1. Ca5SiO4Br6 [C2/c], (001) surface, from the bulk band edges: ML-hybrid DFT (HSE06) ionization potential 7.47 eV
2. NbFeO4 [I41/amd], (110) surface, from the bulk band edges: ML-DFT (r2SCAN) ionization potential 7.60 eV
3. PdO2 [Pmc21], (012) surface, from the bulk band edges: ML-hybrid DFT (HSE06) ionization potential 8.46 eV
4. SrAl2As2O7 (0001) surface [R-3], from the bulk band edges: ML-DFT (r2SCAN) ionization potential 5.17 eV
5. beta-tin tetraborate (100) surface, from the bulk band edges: ML-hybrid DFT (HSE06) ionization potential 6.02 eV
6. MgSe [P63/mmc], (11-22) surface, from the bulk band edges: ML-hybrid DFT (HSE06) ionization potential 5.75 eV
7. ZnSiO3 [C2/c], (11-1) surface, from the bulk band edges: ML-hybrid DFT (HSE06) ionization potential 8.76 eV
8. SZO (SrZrO3) [Cmcm], (011)-oriented surface, from the bulk band edges: ML-hybrid DFT (HSE06) ionization potential 7.46 eV
9. ScGa2RhO6 (scandium gallium rhodium oxide) [P21/m], (10-2)-oriented surface, from the bulk band edges: ML-DFT (r2SCAN) ionization potential 5.74 eV
10. Ag4SiSe4 [Cm], (111) surface, from the bulk band edges: ML-r2SCAN+rVV10 ionization potential 5.38 eV
11. HgCdSe2 [P-4m2], (001) surface, from the bulk band edges: ML-r2SCAN+rVV10 ionization potential 5.53 eV
12. Ba6SrMn2Ga6S3O15 (110) surface [P-421m], from the bulk band edges: ML-DFT (r2SCAN) ionization potential 3.98 eV
13. FrMn3In2F11 (francium manganese indium fluoride) [Imma], (101)-oriented surface, from the bulk band edges: ML-r2SCAN+U+rVV10 ionization potential 5.02 eV
14. Ca2CrAsO6 (001) surface [P-1], from the bulk band edges: ML-r2SCAN+U ionization potential 4.26 eV
15. BaSr2GaO4F [I4/mcm], (100) surface, from the bulk band edges: ML-hybrid DFT (HSE06) ionization potential 4.64 eV
16. NaTbP2S6 (001) surface [P-1], from the bulk band edges: ML-r2SCAN+rVV10 (remark: 4f levels left out) ionization potential 6.38 eV
17. RbHoS2 [R-3m], (10-11) surface, from the bulk band edges: ML-r2SCAN+rVV10 (remark: 4f levels left out) ionization potential 4.46 eV
18. K3PtF7 (potassium platinum fluoride) [P4/mbm], (101)-oriented surface, from the bulk band edges: ML-DFT (r2SCAN) ionization potential 6.67 eV
19. zinc hexafluorozirconate (ZnZrF6) [R-3], (01-12)-oriented surface, from the bulk band edges: ML-DFT (r2SCAN) ionization potential 10.48 eV
20. Y6Be2CdSe12 [Cc], (11-1) surface, from the bulk band edges: ML-r2SCAN+rVV10 ionization potential 5.88 eV
21. AgMnTaO5 (silver manganese tantalum oxide) [C2/c], (110)-oriented surface, from the bulk band edges: ML-DFT (r2SCAN) ionization potential 6.19 eV
22. Ba5(AsO4)3F (0001) surface [P63/m], from the bulk band edges: ML-DFT (r2SCAN) ionization potential 5.61 eV
23. CdPtTeO6 [P-31c], (0001) surface, from the bulk band edges: ML-DFT (r2SCAN) ionization potential 6.59 eV
24. YTaPt2Sn2 [I-42d], (110) surface, from the bulk band edges: ML-hybrid DFT (HSE06) ionization potential 4.41 eV
25. K3NaCr2O8 (potassium sodium chromium oxide) [P-3m1], (10-10)-oriented surface, from the bulk band edges: ML-DFT (r2SCAN) ionization potential 5.88 eV
26. Ag2PbGeS4 (010) surface [Ama2], from the bulk band edges: ML-DFT (r2SCAN) ionization potential 5.72 eV
27. RbK2VO4 (rubidium potassium vanadium oxide) [I-42m], (100)-oriented surface, from the bulk band edges: ML-DFT (r2SCAN) ionization potential 5.55 eV
28. SiNb2O6 (100) surface [C2/c], from the bulk band edges: ML-DFT (r2SCAN) ionization potential 4.84 eV
29. Bi2Zr6O15 (bismuth zirconium oxide) [P-1], (001)-oriented surface, from the bulk band edges: ML-hybrid DFT (HSE06) ionization potential 6.25 eV
30. copper gallium telluride (CuGaTe2) [I-42d], (110)-oriented surface, from the bulk band edges: ML-hybrid DFT (HSE06) ionization potential 5.13 eV
31. Na2AgSb (sodium silver antimonide) [Cmcm], (101)-oriented surface, from the bulk band edges: ML-hybrid DFT (HSE06) ionization potential 3.92 eV
32. LaBi3Mn8O20 (lanthanum bismuth manganese oxide) [Pm], (001)-oriented surface, from the bulk band edges: ML-hybrid DFT (HSE06) ionization potential 6.11 eV